Learned estimates of DFT results for materials that may not exist:

When Ga₃Co₂Sc₂ (C2/m, no. 12) is calculated with ML-r2SCAN, the shear-wave speed cs is 3.0 km s⁻¹.